According to ML-r2SCAN, C14H11NO4S (P-1, triclinic) has an αV/3 at 300 K of 20.5 ppm/K. According to ML-r2SCAN, Cu2Zr3O8 (C2/m) has an electronic dielectric constant of 4.93. According to ML-r2SCAN on a learned potential's paths, V_Ge migration in Co4LaGe4 (I4/m, tetragonal) (path: the easiest) has a migration barrier of 1.16 eV. At the ML-r2SCAN+rVV10 level, non-crystalline Al34Y3.2Hf2.4O60.5 (remark: a learned potential made the glass) shows a mass density ρm of 3.87 g/cm^3. According to ML-r2SCAN with HSE06 band edges, Si on N's site in Ca2TaN3 (C2/c) (remark: further charges may be stable) has an acceptor ionization energy (0/−) of 1.62 eV. According to ML-HSE06 with spin–orbit coupling, the interface of GeSn (Sn content 12.5%) with ZnCdSe (Zn content 81.25%) grown on GaAs(001) (remark: this method failed a lab check) has a valence band offset ΔEv (positive if lower in Zn0.8125Cd0.1875Se) of 1.65 eV. At the ML-r2SCAN level, RbTlGeSe3 (Pnna) shows a formation energy per atom of -0.74 eV/atom. According to ML-r2SCAN, (Al,Zr)Ox-inserted amorphous SiO2/HfO2 at a cation dose of 10.9×10¹⁴ cm⁻² (50% Al, 50% Zr) (remark: a learned potential made the glass; this method failed a lab check; the HfO2 is largely crystalline) has a threshold voltage shift ΔVth of 0.038 V. According to ML-r2SCAN+rVV10 with HSE06 band edges, the Pb(001)/ZnWO4(010) interface has an Ec − EF at the interface of 0.48 eV. According to ML-r2SCAN, Au2HgF8 (I-42m, tetragonal) has an effective mass (holes) of 5.0 m₀. At the ML-HSE06 with spin–orbit coupling level, the interface of Ge with Si0.875Ge0.0625Sn0.0625 grown on Ge(001) (remark: this method failed a lab check) shows a valence band offset ΔEv (positive if lower in Si0.875Ge0.0625Sn0.0625) of 0.42 eV. According to ML-r2SCAN, MgSrRa2Ba2Sb2O12 (P1, triclinic) has an effective mass (holes) of 3.7 m₀. At the ML-DD-RSH-CAM with spin-orbit coupling level, MoZrO5 (P4/nmm, tetragonal) shows an estimated Eg of 4.97 eV. At the ML-r2SCAN level, VBeLa3S7 (P63, hexagonal) shows a bulk modulus B of 60 GPa. At the ML-r2SCAN level, SmCuSi (P-3) (remark: without LO-TO splitting) shows a top zone-centre optical mode of 318 cm-1. At the ML-r2SCAN+rVV10 level, Fm-3m Pb(110) on P21/c Ba2Bi2O5(100) (remark: this method failed a lab check) shows a work of separation (WoS) of 0.51 J/m^2. According to ML-r2SCAN, InLa3N4 (Pm-3m, cubic) has a formation energy per atom of -1.03 eV/atom. At the ML-r2SCAN level, the (100) facet of BaB4Hg (F-43m, cubic) shows a surface energy σ of 0.40 J/m^2. At the ML-r2SCAN level, Zr and Si on each other's sites in InZr3SiPO11 (P1, triclinic) (charge: 0) shows an antisite pair formation energy (nearby sites) of 2.24 eV. According to ML-r2SCAN, InCuSeS (Pmm2, orthorhombic) has an electron band mass of 0.085 m₀. At the ML-PBEsol level, a neutral N vacancy in HfW3N (Pm-3m, cubic) (N-rich) shows a ΔEf of 2.53 eV. According to ML-r2SCAN with HSE06's shift, amorphous Bi64Sr36 oxide (remark: a learned potential made the glass; this method failed a lab check) has an estimated band gap energy by the Tauc method of 3.05 eV. According to ML-r2SCAN+rVV10, PaKSb2 (R-3m, rhombohedral) (at 300 K) has an isotopically pure lattice thermal conductivity of 3.4 W/(m·K). According to ML-r2SCAN, the (311) facet of AlRe2B2 (Cmmm, orthorhombic) has a H2O adsorption energy (r2SCAN) of -0.72 eV. At the ML-r2SCAN level, MgSr2N2 (P21/c, monoclinic) shows a κL (avg., isotopically pure, 300 K, r2SCAN-BTE) of 3.9 W/(m·K). At the ML-r2SCAN level, a neutral Ge vacancy in Sc5Ge7RuRh7 (P-31m, trigonal) (Ge-rich) shows a ΔEf of 2.29 eV. According to ML-r2SCAN with hybrid band edges, the a-Si0.8Sm0.2O1.9/4H-SiC heterojunction (remark: a learned potential made the glass; this method failed a lab check; 4f levels left out) has a conduction band offset (Si0.8Sm0.2O1.9 relative to 4H-SiC) of 2.39 eV. According to ML-r2SCAN+rVV10, Fm-3m Cu(111) grown on Fm-3m HoAs(100) (remark: this method failed a lab check) has a work of separation (WoS) of 1.84 J/m^2. According to ML-r2SCAN, Ge and Ba on each other's sites in barium orthogermanate (P21/c, monoclinic) (charge: 0) has an antisite pair formation energy (nearby sites) of 6.30 eV. According to ML-r2SCAN, amorphous Al53Si43Y4 oxide (remark: a learned potential made the glass) has an estimated bandgap with tail states of 4.50 eV. According to an ML model of the study of adsorption in HSE06+D4 (starting from r2SCAN's structures), the (112) facet of PdV7 (I4/mmm, tetragonal) has a HSE06-D4 adsorption energy of OH of -2.32 eV. At the ML-r2SCAN level, the largely disordered NiTi/a-ZrO2 interface, with 7 interfacial O atoms per nm² (remark: a learned potential made the glass) shows an ideal work of separation with unrelaxed surfaces of 4.01 J/m^2.